Estimates, from a fitted model

For each compound: ML-estimated Poisson's ratio; ML-estimated mean atomic volume [Å³]; ML-estimated Debye temperature θ_D [kelvin]
Tl₂Te₅ [Cmcm] is 0.28 33.8 130
KEu(FeSb)₄ is 0.25 23.0 210
Ba₀.₄₂Pd₄Si₇.₃Sn₄.₇ is 0.32 19.25 300
Ta₀.₄₉₉₂Nb₀.₃₃₂₈Fe₂ is 0.28 12.93 410
Zr₀.₈Ni₂Sb₂.₂ is 0.32 18.17 290
Ti₃FeC is 0.25 13.29 520
LuGa is 0.24 22.4 260
IrNbV is 0.32 15.16 360
Eu₃Rh₂ is 0.31 26.3 160
YAg₄Os [P6/mmm] is 0.34 18.49 230
Hf₂Ti₃N₂O₃ is 0.27 11.12 500
Ti₃Si₀.₇₈Ge₀.₂₂C₂ is 0.20 12.04 760
Y0.9Ca0.1CrO3 is 0.27 10.94 610
Al₃Mo₅ is 0.27 15.02 490